Surrogate-model predictions:

We ran ML-DFT-r2SCAN on monoclinic Rh₂Hf₈O in No. 12 and found that its bulk modulus is 145 GPa.